Values estimated by a neural network (not simulated directly):

With ML-r2SCAN meta-GGA, we obtain for a (10-17) slab of gadolinium titanium oxide (Gd4Ti3O12) (space group #148) a surface energy σ of 1.13 J/m2.
With ML-r2SCAN meta-GGA, we obtain for Pb3Ga3Ge2SbO14 (space group P321) (remark: without LO-TO splitting) a highest phonon wavenumber at q = 0 (without LO–TO splitting) of 825 cm⁻¹.